Estimates for ideal, clean interfaces

When a P6$_3$/mmc Mg(10-10)/Pm-3m VRh$_3$(100) junction is calculated with ML-r2SCAN+rVV10, the work of separation is 3.45 J/m².
We ran ML-r2SCAN+rVV10 on a Fm-3m Ir(110)/P2$_1$/c Ca$_3$WO$_6$(10-1) junction (remark: this method failed a lab check: work of separation) and found that its work of separation is 1.87 J/m².
We ran ML-r2SCAN+rVV10 on Cmcm ZrGe2(010) on I-4 Cu2ZnSnS4(001) (remark: this method failed a lab check: work of separation) and found that its work of separation is 2.14 J/m².
When a Cmcm CaTi$_2$O$_4$(001)/Fm-3m Th(100) junction is calculated with ML-r2SCAN+rVV10, the work of separation is 1.75 J/m².
When P63/mmc Ti2GaN(0001) on I4/mcm Zr2Si(101) is calculated with ML-r2SCAN+rVV10, the work of separation is 3.59 J/m².
When a Ni(111) coating on corundum-type In$_2$O$_3$(01−12) is calculated with ML-r2SCAN+rVV10 (remark: this method failed a lab check: a work of adhesion's change between two substrates), the work of separation is 2.13 J/m².
When a Fm-3m Al(111)/P6$_3$/mmc Li$_3$P(10-10) junction is calculated with ML-r2SCAN+rVV10 (remark: this method failed a lab check: work of separation), the work of separation is 0.66 J/m².
When P63/m Nb3Se4(10-10) on C2/c LaNbO4(110) is calculated with ML-r2SCAN+rVV10 (remark: this method failed a lab check: work of separation), the work of separation is 1.25 J/m².
We ran ML-r2SCAN+rVV10 on a Fe(110) coating on 4H-type SiC(11−20) (remark: this method failed its lab check) and found that its work of separation is 3.71 J/m².
We ran ML-r2SCAN+rVV10 on a Cmcm YGe(010)/I4/mmm Bi$_2$O$_2$Se(101) junction (remark: this method failed a lab check: work of separation) and found that its work of separation is 1.33 J/m².
We ran ML-r2SCAN+rVV10 on a Pm-3m VIr$_3$(100)/Fm-3m CoSi$_2$(110) junction and found that its work of separation is 5.18 J/m².
When Mo(110) on TaN-ended TaN(10−11) (tungsten carbide structure) is calculated with ML-r2SCAN+rVV10 (remark: this method has passed no lab check, and failed one on pairs that react), the work of separation is 4.37 J/m².